Estimated by a model fitted to DFT

According to estimated HSE06, Al on Si's site next to Cl on C's site in 3C-SiC has a binding energy associated with Al_Si(-1) + Cl_C(+2) → Al_Si–Cl_C(+1) of 1.69 eV.
According to ML-HSE06, a nearest-neighbor pair of an extra, interstitial Be atom and Zr on the Hf site in polar orthorhombic HfO2 has a Fermi-level-dependent binding energy at mid-gap of 0.03 eV.